Rough figures, taken from calculations and perturbed at random

Task: estimate the approximate HSE06 hybrid DFT result for the F_O–Ti_Hf pair in o-HfO2 (Pca21).
Answer: (0/-) defect level below the bottom of the conduction band 1.16 eV